Surrogate-model predictions for known or invented materials (not simulated directly):

Mg$_2$CuTe$_2$ [Ibam]; ML-DFT-r2SCAN; ΔE$_f$: -0.55 eV atom⁻¹
(131) ScSeB$_3$ surface [Cmcm]; ML-DFT-r2SCAN; work function φ: 4.11 eV
junction between In$_{0.5}$Al$_{0.1875}$Ga$_{0.3125}$As and In$_{0.3125}$Al$_{0.6875}$As grown on Ge(110); ML-HSE06 + SOC (remark: this method failed a lab check); ΔE$_v$ (In$_{0.5}$Al$_{0.1875}$Ga$_{0.3125}$As relative to In$_{0.3125}$Al$_{0.6875}$As): 0.32 eV
(01-18) Na$_4$CoIr$_3$S$_8$ surface [R-3m]; ML-r2SCAN+rVV10; surface energy γ: 0.93 J/m²
TiIn$_4$Fe [C2/m]; ML-DFT-r2SCAN; predicted energy gap: 0.00 eV
Mg2In2PN5 [P21/c]; ML-r2SCAN+rVV10; predicted energy gap: 1.53 eV
zinc tungstate [P2/c], point defect Li$_\text{Zn}$; ML-DFT-HSE06 (remark: further charges may be stable); acceptor ionization energy (-1/0): 0.55 eV
amorphous Sn57In36W7 oxide; ML-DFT-r2SCAN (remark: a learned potential made the glass); static dielectric constant ε$_0$: 15.5
Hf4Co2IrCu [R-3m]; ML-DFT-r2SCAN; predicted energy gap: 0.00 eV
face-centered cubic platinum, dilute solid solution of rhodium; ML-DFT-r2SCAN; enthalpy of solution from the pure element: -0.20 eV
As$_{23}$S$_{62}$Si$_{15}$ glass; ML-r2SCAN with HSE06's shift (remark: a learned potential made the glass; this method failed a lab check); predicted Tauc bandgap E$_g$: 2.37 eV
NiSi$_3$P$_4$ (102)/ScTaO$_4$ (010) interface; ML-r2SCAN+rVV10 with HSE06 band edges; ΔE$_v$ (NiSi$_3$P$_4$ relative to ScTaO$_4$): 4.14 eV